Properties predicted by machine learning:

Mg<sub>3</sub>OsNi<sub>2</sub>Sn<sub>3</sub> (#189) was studied in ML-r2SCAN, where its electronic DOS at the Fermi energy equals 0.43 per eV per atom.